Rough figures, taken from calculations and perturbed at random

| Formula | Space group | Case | Functional | Remark | Result |
|---|---|---|---|---|---|
| alpha-quartz silica | P3$_{2}$21 | aluminum replacing silicon adjacent to germanium replacing silicon | approximate DFT-HSE06 | - | association energy (positive = bound) for neutral defects -0.04 eV |
| β-silicon nitride | P6$_{3}$/m | silicon-site vacancy adjacent to oxygen in an interstitial position | approximate DFT-HSE06 | v_Si–O_i(-4) may not be converged; v_Si–O_i can rearrange into a lower defect | trap level E$_{t}$ − E$_{v}$ (-3/-4) 3 eV |
| HfO2 | Pca21 | N on O's site next to Ti on Hf's site | approximate DFT-HSE06 | some electrons of N_O–Ti_Hf(-6) may be the host's own; N_O–Ti_Hf(-6) may not be converged | association energy (positive = bound) for Fermi energy at the conduction band edge -0.48 eV |
| baddeleyite (zirconium dioxide) | - | nitrogen replacing oxygen adjacent to an oxygen-site vacancy | approximate DFT-HSE06 | - | association energy (positive = bound) for (N$_{\mathrm{O}}$–V$_{\mathrm{O}}$)$^{0}$ from N$_{\mathrm{O}}^{-1}$ + V$_{\mathrm{O}}^{+1}$ 0.6 eV |